Approximate values: calculated results with some random noise added.

Within approximate PBE0, the association energy for Al_Hf⁻¹ + Sr_Hf⁰ → (Al_Hf–Sr_Hf)⁻¹ (isolated defects minus complex) for the complex formed by a strontium dopant on a hafnium site and an aluminum dopant on a hafnium site (Sr_Hf–Al_Hf) in m-hafnium oxide (remark: the host may rearrange around Al_Hf–Sr_Hf(-1); the host may rearrange around Sr_Hf(0)) comes to 1.4 eV.
According to approximate r2SCAN+rVV10 with HSE06 band edges, the CBO (film relative to the substrate) for Fm-3m Rb2PtCl6(110) on P-4m2 Si3Ge(112) [diamond structure (110)] equals about 0.55 eV.
The short answer is that the approximate r2SCAN meta-GGA energy barrier for migration within the (0 0 1) plane for interstitial gold diffusion in rhombohedral lithium tantalate (R3c, no. 161, q = +1) (remark: The r2SCAN search in 80 sites also met a path whose top is at only about 1.3 eV) is about 1.56 eV.
Next is Pb2ZrTiO6(100) [I4mm] [perovskite (110)] grown on BAs(110) [F-43m], where approximate r2SCAN+rVV10 with HSE06 band edges puts the CBO (film relative to the substrate) at -0.55 eV.
Applied to a Mo2N(001) [I41/amd]/NiSi(111) [Pnma] junction, approximate r2SCAN+rVV10 gives the work of interfacial separation as about 3.47 J m-2.
For Ga on Mg's site next to a vacancy of O in MgO (Fm-3m), the trap level Et − Ev (+1/0) expected from approximate r2SCAN meta-GGA is about 4.27 eV.
We report the approximate PBE0 trap level Et − Ev (0/−1) for Al on Sc's site next to a vacancy of O in cubic Sc2O3 (Ia-3) as about 5.4 eV.
The table lists the approximate r2SCAN meta-GGA metastable trap level Et − Ev (+6/+5) for the complex formed by a sulfur dopant on an oxygen site and a carbon dopant on an oxygen site (S_O–C_O) in β-gallium oxide (remark: C_O–S_O(+6) may not be converged; the host may rearrange around C_O–S_O(+6)) as about 0.6 eV.
When the 2D heterostructure PtS2/PtSSe (remark: this method failed a lab check: barrier for holes) is treated with approximate r2SCAN+rVV10 with HSE06 band edges, the VBO (bottom layer relative to the top layer) is about 0.8 eV.
Turning to the tantalum–vacancy pair moving on the tin sublattice in rutile tin dioxide (P42/mnm, no. 136, q = -3), the approximate HSE06 hybrid DFT migration energy along [0 0 1] amounts to 4.75 eV.
For Fd-3m Ge(100) on P4/nmm BaHfN2(001), the CBO (film relative to the substrate) at the approximate r2SCAN+rVV10 with HSE06 band edges level of theory is about 0.95 eV.
For arsenic in silver at 400 K, the approximate r2SCAN meta-GGA free energy of grain boundary segregation is -0.4 eV.
